Approximate values from a learned model for known or invented materials (not calculations)

Tl3BiCl6 (P4_2/m, no. 84)
functional: ML-r²SCAN+rVV10
cohesive energy with spin-orbit coupling: 2.64 eV/atom

Y2Zr4IrAg (Amm2)
functional: ML-DFT (r2SCAN)
cohesive energy with spin-orbit coupling: 5.30 eV/atom

Tl2CdSnBr4 (C2/m, no. 12)
functional: ML-r²SCAN+rVV10
cohesive energy with spin-orbit coupling: 2.46 eV/atom

MnAuO (Cmc21)
functional: ML-DFT (r2SCAN)
cohesive energy with spin-orbit coupling: 4.26 eV/atom